# Estimates from a network trained on simulations for real and hypothetical materials

Calculations on amorphous Al45Si45Sr10 oxynitride with 12% N with ML-r²SCAN (remark: a learned potential made the glass) yield a form. energy of -2.81 eV per atom. With ML-r²SCAN, we obtain for Mg0.5Ta0.29Si0.21O1.116N0.352 glass (remark: a learned potential made the glass) a form. energy of -2.45 eV per atom. With ML-r²SCAN, we obtain for GeO1.172N0.552 glass (remark: a learned potential made the glass) a form. energy of -1.53 eV per atom. With ML-r²SCAN, we obtain for amorphous Sr39Sb28Al19Ti14 oxide (remark: a learned potential made the glass) a form. energy of -2.82 eV per atom. With ML-r²SCAN, we obtain for amorphous Sb47Sr31Ti14Ta8 oxide (remark: a learned potential made the glass) a form. energy of -2.53 eV per atom. With ML-r²SCAN, we obtain for amorphous Al43Y26Sb22Ta9 oxide (remark: a learned potential made the glass) a form. energy of -2.96 eV per atom. With ML-r²SCAN, we obtain for Si0.96Y0.04O1.644N0.224 glass (remark: a learned potential made the glass) a form. energy of -2.67 eV per atom. With ML-r2SCAN+D3, we obtain for S9Sn4Te87 glass (remark: a learned potential made the glass) a form. energy of 0.08 eV per atom. With ML-r2SCAN+D3, we obtain for amorphous Ge14Al9S77 (remark: a learned potential made the glass) a form. energy of -0.28 eV per atom. With ML-r2SCAN+D3, we obtain for Sb36As12Se52 glass (remark: a learned potential made the glass) a form. energy of -0.13 eV per atom. Calculations on amorphous Si70Al30 oxynitride with 32% N with ML-r²SCAN (remark: a learned potential made the glass) yield a form. energy of -2.28 eV per atom. With ML-r2SCAN+D3, we obtain for Sb25As25Se50 glass (remark: a learned potential made the glass) a form. energy of -0.08 eV per atom.